Estimates for ideal, clean interfaces

ML-r2SCAN+rVV10 gives P4/nmm LaCuOSe(102) on Fm-3m RbF(100) a work of separation of 0.6 J/m².
ML-r2SCAN+rVV10 predicts that Lu(10-11) [P6_3/mmc] on a GdVO4(100) [I4_1/amd] substrate (remark: this method failed a lab check: work of separation) has a work of separation of 2.9 J/m².
ML-r2SCAN+rVV10 predicts that Sn(101) [I4_1/amd] on a PbI2(0001) [P6_3mc] [4H polytype] substrate (remark: this method failed a lab check: work of separation) has a work of separation of 0.2 J/m².
ML-r2SCAN+rVV10 predicts that Cu(110) [Fm-3m] on an YSe(100) [Fm-3m] substrate has a work of separation of 1.6 J/m².